Estimates for ideal, clean interfaces

ZrSiS (001) grown on VB (111) by estimated r²SCAN+rVV10 → work of separation 1.5 J/m²
P63/mmc Ta3AlC2(0001) on F-43m CdS(111)A by estimated r²SCAN+rVV10 (remark: this method failed a lab check: work of separation) → work of separation 2.51 J/m²
LiZn (100) grown on LiF (100) by estimated r²SCAN+rVV10 (remark: this method failed a lab check: work of separation) → work of separation 0.41 J/m²
NiSi$_2$ (111) grown on LiF (100) by estimated r²SCAN+rVV10 (remark: this method failed a lab check: work of separation) → work of separation 0.26 J/m²